Task: estimate the ML-HSE result for tetragonal Ba3IF5 [P4/nmm, #129].
Answer: estimated band gap 5.43 eV